Surrogate-model predictions (not simulated directly):

RbNa2AuS2 [P4mm, No. 99] by ML-r2SCAN => mean longitudinal polar phonon 22.8 meV